Fm-3m NaCl (100)/P4_12_12 MgAs4 (100), fit 2 was studied in ML-r2SCAN+rVV10 with HSE06 band edges, where its valence band offset (film relative to the substrate) equals -3.49 eV.
Within ML-r2SCAN+rVV10 with HSE06 band edges, P6/mmm Li3N(10-10) on P63mc AlN(11-20) is found to have a valence band offset (film relative to the substrate) of 1.43 eV.
Fm-3m BaSe (100)/P3_221 SiO2 (10-11), fit 2 was studied in ML-r2SCAN+rVV10 with HSE06 band edges, where its valence band offset (film relative to the substrate) equals 3.11 eV.
Within ML-r2SCAN+rVV10 with HSE06 band edges, Fd-3m Lu2Sn2O7(110) on P21/c As2Se3(010) is found to have a valence band offset (film relative to the substrate) of -1.70 eV.
P2_1/c ZrO2 (110)/Cmcm Ta3N5 (001) was studied in ML-r2SCAN+rVV10 with HSE06 band edges, where its valence band offset (film relative to the substrate) equals -1.85 eV.
Fm-3m NaF(100) on Pna21 BeSiN2(100) was studied in ML-r2SCAN+rVV10 with HSE06 band edges, where its valence band offset (film relative to the substrate) equals -4.19 eV.
I41/amd ZrSiO4(100) on P63mc CdS(0001)A was studied in ML-r2SCAN+rVV10 with HSE06 band edges, where its valence band offset (film relative to the substrate) equals -2.71 eV.
Within ML-r2SCAN+rVV10 with HSE06 band edges, R-3m CuCrO2 (1-102)/Fm-3m ZrO2 (111) is found to have a valence band offset (film relative to the substrate) of 2.14 eV.
Within ML-r2SCAN+rVV10 with HSE06 band edges, I-42d CaGeN2(100) on R-3m KHoS2(10-11) (remark: 4f levels left out) is found to have a valence band offset (film relative to the substrate) of 0.42 eV.
P63/mmc MoTe2(0001) on Fm-3m PbSe(111) was studied in ML-r2SCAN+rVV10 with HSE06 band edges, where its valence band offset (film relative to the substrate) equals -0.87 eV.
Fm-3m RbBr(100) on P3121 Se(10-10) was studied in ML-r2SCAN+rVV10 with HSE06 band edges, where its valence band offset (film relative to the substrate) equals -1.32 eV.
Within ML-r2SCAN+rVV10 with HSE06 band edges, Fm-3m KCl (100)/P-3m1 La2O3 (0001) is found to have a valence band offset (film relative to the substrate) of -1.37 eV.